Calculated results with some random noise added

According to approximate HSE06, S on O's site next to S on O's site in monoclinic HfO2 (P21/c) (remark: a level of S_O–S_O may be missing) has a transition level ε(+2/0) measured from the VBM of 2.21 eV.